Formula	Space group	Method	Zero-point energy (ZPE) [meV atom⁻¹]
CePu4Pd3I4	#160	ML-r2SCAN+rVV10	16
Cs2RbDyZnSe5O3	P21/c	ML-r2SCAN+rVV10	33
ZnAlP3	Pnn2	ML-r2SCAN	51
MgTeO4	#88	ML-r2SCAN	73
Sr3NiTa2O9	#2	ML-r2SCAN+U	59
La6Y2UFeS16	#2	ML-r2SCAN+rVV10	34
Sr2Pd2Fe	#15	ML-r2SCAN	21
YCuZrSe4	#74	ML-r2SCAN	26
TeS	#1	ML-r2SCAN+rVV10	29
Na3AlSb2	Ibam	ML-r2SCAN+rVV10	26
BeAsBr2Cl3	#2	ML-r2SCAN+rVV10	37
RaSnPF	#129	ML-r2SCAN	28
CaTi(BO3)2	#149	ML-r2SCAN	99
calcium disulphide (CaS2)	#140	ML-r2SCAN	40
CsSb4F13	#82	ML-r2SCAN	42
CuVTeO6	#163	ML-r2SCAN	68